Machine-learning estimates for materials that may not exist

Calculations on Zr$_{15}$WO$_{32}$ (I$\bar{4}$2m, No. 121) with ML-HSE06 yield an estimated band gap of 2.6 eV.
With ML-r²SCAN with HSE06 band edges, we obtain for Sn substituting for In in InGaO$_{3}$ (P6$_{3}$/mmc, No. 194) (remark: further charges may be stable) an ε(+1/0) − E$_{v}$ of 3.3 eV.
Calculations on a NbV/HfO$_{2}$ stack with ML-r2SCAN (remark: a learned potential made the glass; this method failed a lab check) yield an effective metal work function of 3.7 eV.
Calculations on WSSe monolayer (Se side down) supported on ZrSiS with ML-r²SCAN+rVV10 yield a rigid work of separation of 0.3 J/m2.
Calculations on a Si$_{0.7}$P$_{0.3}$O$_{1.84}$N$_{0.2}$/4H-SiC stack with ML-r²SCAN with hybrid band edges (remark: a learned potential made the glass; this method failed a lab check) yield a conduction-edge offset (Si$_{0.7}$P$_{0.3}$O$_{1.84}$N$_{0.2}$ relative to 4H-SiC) of 3.5 eV.
Calculations on a-Al$_{2}$O$_{3}$–MgO–GeO$_{2}$ (61.3 mol% Al$_{2}$O$_{3}$, 19.4 mol% MgO, 19.4 mol% GeO$_{2}$) with ML-r2SCAN (remark: a learned potential made the glass) yield a static dielectric constant of 9.
Calculations on amorphous P53Nb47 oxide with ML-r2SCAN (remark: a learned potential made the glass) yield a static dielectric constant of 13.
With ML-r²SCAN+rVV10 with HSE06 band edges, we obtain for WSe$_{2}$ monolayer supported on Sb(0001) (remark: this method failed a lab check) an n-SBH of 0.6 eV.
Calculations on Ba2Nb3Cu3OsO16 (P4bm) with ML-r2SCAN yield a modulus of rigidity (G) of 66 GPa.
Calculations on amorphous Si74Al19B7 oxynitride with 58% N with ML-r²SCAN with HSE06's shift (remark: a learned potential made the glass; this method failed a lab check) yield an estimated Tauc-plot optical bandgap of 5.0 eV.
With ML-r2SCAN, we obtain for a-(SnO$_{2}$)$_{0.5}$(ZnO)$_{0.25}$(GeO$_{2}$)$_{0.25}$ (remark: a learned potential made the glass) a static dielectric constant of 13.
With ML-r²SCAN with hybrid band edges, we obtain for a Ca$_{0.1}$Be$_{0.9}$O/MoS$_{2}$ monolayer stack (remark: a learned potential made the glass; this method failed a lab check) a conduction-edge offset (Be$_{0.9}$Ca$_{0.1}$O$_{1}$ relative to MoS$_{2}$) of 3.9 eV.
Calculations on Pt(001) on GeO2(101) (rutile structure) with ML-r²SCAN+rVV10 with HSE06 band edges yield an n-SBH of 1.1 eV.
Calculations on La$_{4}$CuP$_{4}$O(510) (C2/m, No. 12) with ML-r2SCAN yield a work function of 3.5 eV.
Calculations on amorphous Zn61Ga25Ge14 oxide with ML-r²SCAN+rVV10 (remark: a learned potential made the glass) yield a mass density of 5.2 g cm⁻³.
Calculations on Ni3Zr on amorphous HfO2 with 4.5 O/nm² between them with ML-r2SCAN (remark: a learned potential made the glass; this method failed a lab check) yield an effective metal work function of 4.2 eV.
With ML-r²SCANh, we obtain for a neutral vacancy on the Pd sublattice in Na$_{2}$PdH$_{4}$ (P4/mmm, No. 123) (under palladium-rich conditions) a defect formation energy of 2.1 eV.
Calculations on Si(100) with a Fe$_{3}$N overlayer with ML-r²SCAN with HSE06 band edges (remark: this method failed a lab check) yield an n-SBH of 0.5 eV.
Calculations on a-Ta$_{2}$O$_{5}$–MgO (70.9 mol% Ta$_{2}$O$_{5}$, 29.1 mol% MgO) with ML-r2SCAN (remark: a learned potential made the glass) yield an energy of formation (E$_{form}$) of -2.9 eV per atom.
With ML-r²SCAN and r²SCAN+rVV10, we obtain for Rb$_{9}$In$_{3}$Ga$_{6}$S$_{23}$ (P4/mmm, No. 123) a static dielectric constant κ of 8.
With ML-r2SCAN, we obtain for Ba$_{3}$Cd$_{2}$Ga$_{2}$P$_{2}$O$_{5}$(105) (I4/mmm, No. 139) an E$_{vac}$ − E$_{VBM}$ of 3.3 eV.
Calculations on a neutral vacancy on the O sublattice in BaTb$_{2}$Ti$_{3}$O$_{7}$ (R3m, No. 160) (under oxygen-rich conditions) with ML-r²SCAN+rVV10 yield a defect formation energy of 6.4 eV.
With ML-r2SCAN, we obtain for V$_{2}$WAu$_{2}$C$_{2}$ (P6$_{3}$/mmc, No. 194) a Drude plasma energy ħΩ_p of 4.0 eV.
With ML-r²SCAN with hybrid band edges, we obtain for a SiN$_{0.52}$O$_{1.22}$/Si stack (remark: a learned potential made the glass; this method failed a lab check) a conduction-edge offset (Si$_{1}$O$_{1.22}$N$_{0.52}$ relative to Si) of 2.6 eV.